Estimates from a network trained on simulations for materials that may not exist (not calculations):

a film of Gd3Si5 on c-BN(001) was studied in ML-r²SCAN with HSE06 band edges (remark: this method failed a lab check; 4f levels left out), where its electron Schottky barrier equals 3.37 eV.
Within ML-r²SCAN with HSE06 band edges, a film of Ti2AlN on α-Ga2O3(11-20) (remark: this method failed a lab check) is found to have an electron Schottky barrier of 0.01 eV.
a film of ScPt on Ge(110) was studied in ML-r²SCAN with HSE06 band edges (remark: this method failed a lab check), where its electron Schottky barrier equals 0.45 eV.
Within ML-r²SCAN with HSE06 band edges, a film of VIr on InP(100) (remark: this method failed a lab check) is found to have an electron Schottky barrier of 0.36 eV.
a film of Ti3Pt5 on Ge(110) was studied in ML-r²SCAN with HSE06 band edges (remark: this method failed a lab check), where its electron Schottky barrier equals 0.56 eV.
Within ML-r²SCAN with HSE06 band edges, a film of Zr2Ni on diamond(100) (remark: this method failed a lab check) is found to have an electron Schottky barrier of 4.04 eV.
a film of Ca2In on ZnO(000-1) was studied in ML-r²SCAN with HSE06 band edges (remark: this method failed a lab check), where its electron Schottky barrier equals -0.01 eV.
Within ML-r²SCAN with HSE06 band edges, a film of VRh3 on 3C-SiC(110) (remark: this method failed a lab check) is found to have an electron Schottky barrier of 0.75 eV.
Within ML-r²SCAN with HSE06 band edges, a film of Y2C on SiGe(100) (remark: this method failed a lab check) is found to have an electron Schottky barrier of 0.32 eV.
Within ML-r²SCAN with HSE06 band edges, a film of Pd3B on GaN(000-1) (remark: this method failed a lab check) is found to have an electron Schottky barrier of 0.77 eV.
Within ML-r²SCAN with HSE06 band edges, a film of BeCu on AlAs(001) (remark: this method failed a lab check) is found to have an electron Schottky barrier of 0.90 eV.
Within ML-r²SCAN with HSE06 band edges, a film of TiAl2 on 6H-SiC(000-1) (remark: this method failed a lab check) is found to have an electron Schottky barrier of 1.39 eV.